# Approximate values from a learned model for possibly hypothetical materials (not first-principles results)

[ML-r2SCAN+rVV10] triclinic In3CuSe5 (P1, no. 1), neutral vacancy on the Cu sublattice, Cu-rich: E_f = 0.7 eV
[ML-r²SCAN] tetragonal Al4Ga3AgTc2 (P-4m2, no. 115), neutral vacancy on the Tc sublattice, Tc-rich: E_f = 2.2 eV